Rough figures, taken from calculations and perturbed at random.

For Li at an interstitial site adjacent to a substitutional B atom in germanium-I, the binding energy (energy released on pairing) for neutral pair from neutral constituents expected from approximate HSE06 is 1.1 eV.
The approximate HSE06 data give the binding energy (energy released on pairing) for neutral pair from neutral constituents for a Mg-on-Zr substitution adjacent to a Hf-on-Zr substitution in baddeleyite (zirconia) as -0.07 eV.
Approximate HSE06 binding energy (energy released on pairing) for EF = Ev + Eg/2 for H at an interstitial site adjacent to a missing Si atom in zirconium silicate (ZrSiO4) (I4_1/amd) (remark: v_Si can rearrange into a lower defect): about 3.29 eV.
The entry for Al on Si's site next to Ga on Si's site in α-quartz SiO2 (P3221) records the approximate HSE06 binding energy (energy released on pairing) for neutral pair from neutral constituents as about 0.8 eV.
